ML-DFT-HSE06 gives phosphorus at the silicon position in andalusite (Al<sub>2</sub>SiO<sub>5</sub>) (remark: further charges may be stable) an E(+/0) - E<sub>VBM</sub> of 5.58 eV.